formula & method & remark & work of separation [J/m²] \\
\hline
W(110) on a rock salt-type KCl(110) substrate & ML-r2SCAN+rVV10 & this method failed a lab check & 0.54 \\